Machine-learning estimates, not calculations

With surrogate HSE, we obtain for an O_{i}-Pd_{Si} pair in Si (remark: shallow levels aren't counted) a (0/−1) CTL below the CBM of 0.2 eV.